Learned estimates of DFT results for known or invented materials (not simulated directly).

Compound  Space group  System  Functional  Remark  Result
Ir5La8Ba (001)  C2/m, #12  -  ML-RPBE  -  ΔE_CO* (RPBE) -1.21 eV
CuHgTe2  Cm, #8  -  ML-r2SCAN+rVV10  -  bulk elastic modulus 48.6 GPa
MgSnO3  R-3  -  ML-r2SCANh  -  low-frequency dielectric constant 9.8
BeCaBa2O4  P21/c, #14  -  ML-r2SCAN+rVV10  -  bulk elastic modulus 88 GPa
Fe2Co13Ir3  P-3m1  (11-22) surface  ML-DFT-r2SCAN  -  WF 4.88 eV
tetragonal BaNb4O6(001)/monoclinic Lu2SiO5(20-1) stack  -  -  ML-r2SCAN+rVV10 with HSE06 band edges  this method failed a lab check  n-type SBH 2.24 eV
amorphous Si0.5Zr0.5O1.71N0.19 on top of SiGe  -  -  ML-r2SCAN with hybrid band edges  a learned potential made the glass; this method failed a lab check  ΔE_c (Si0.5Zr0.5O1.71N0.19 minus SiGe) 2.01 eV
TiMg6O8  Fm-3m, #225  Ti antisite on the Mg site  ML-r2SCAN with HSE06 band edges  further charges may be stable  (+/0) charge transition level above the VBM 4.50 eV
CdB9O13(OH)3  P1  (11-2) surface  ML-DFT-r2SCAN  -  γ_surf 0.62 J/m²
SbBrCl  Fmm2, #42  -  ML-HSEsol  -  low-frequency dielectric constant 18.5
AuRb4HCl2  P2/m, #10  -  ML-r2SCAN+rVV10  -  m_e* 0.67 m₀
monolayer MoTe2 on Sc(10-10)  -  -  ML-r2SCAN+rVV10 with HSE06 band edges  this method failed a lab check  n-type SBH 0.76 eV